Estimated by a model fitted to DFT

compound & method & remark & work of separation [J/m²] \\
\hline
Pnma SrIn2O4(001) on P4/mmm K2PtCl4(001) & ML-r²SCAN+rVV10 & - & 0.62 \\
P6/mmm AlB2(0001) on Immm K2PtS2(001) & ML-r²SCAN+rVV10 & this method failed a lab check: work of separation & 0.49 \\
orthorhombic Zr$_{3}$AlN(001) covered by fcc Al(100) & ML-r²SCAN+rVV10 & - & 2.8 \\
cubic Li$_{2}$S(110) covered by ε-Cu$_{15}$Si$_{4}$(110) & ML-r²SCAN+rVV10 & this method failed a lab check: work of separation & 1.08 \\
orthorhombic RuB$_{2}$(001) covered by hexagonal Co(0001) & ML-r²SCAN+rVV10 & - & 2.98 \\
tetragonal Nb$_{5}$Se$_{4}$(100) covered by tetragonal CoSn$_{2}$(101) & ML-r²SCAN+rVV10 & - & 0.77 \\
cubic TlBr(110) covered by cubic MgAl$_{2}$O$_{4}$(110) & ML-r²SCAN+rVV10 & - & 0.67 \\
AuCu3-type TmIn$_{3}$(100) covered by orthorhombic Ru$_{5}$Si$_{3}$(010) & ML-r²SCAN+rVV10 & - & 3.07 \\
trigonal Sb$_{2}$Te(0001) covered by rhombohedral HgIn(10$\bar{1}$4) & ML-r²SCAN+rVV10 & - & 0.62 \\
CrB-type TaB(001) covered by fcc Pd(111) & ML-r²SCAN+rVV10 & - & 4.8 \\
hexagonal GaS(0001) covered by orthorhombic Pt$_{2}$Ge$_{3}$(100) & ML-r²SCAN+rVV10 & this method failed a lab check: work of separation & 0.7 \\
orthorhombic InPO$_{4}$(001) covered by fluorite-type PrH$_{2}$(110) & ML-r²SCAN+rVV10 & this method failed a lab check: work of separation & 2 \\